Predictions of a model fitted to DFT for materials that may not exist (not first-principles results).

At the ML-r2SCAN+rVV10 with HSE06 band edges level, the SnO2(101)/SrS2(100) interface shows an Ev(SnO2) - Ev(SrS2) of -2.69 eV. According to an ML model of a dielectric-dependent hybrid with spin–orbit coupling, β-Al0.5In0.5GaO3/β-Al0.25Ga1.75O3 on β-Al0.5In0.5GaO3(001) (remark: this method failed a lab check) has an Ev(β-Al0.5In0.5GaO3) - Ev(β-Al0.25Ga1.75O3) of 0.12 eV.